Surrogate-model predictions

β-silicon nitride, substitutional Ta on the Si site paired with the vanadium interstitial by estimated HSE => binding energy (positive = bound) for Ta(Si)′ + vanadium(i)^{×} -> (Ta(Si)-vanadium(i))′ 1.92 eV
3C-SiC, O on C's site next to Pd on Si's site by ML-estimated HSE06 => Fermi-level-dependent binding energy at mid-gap 2.5 eV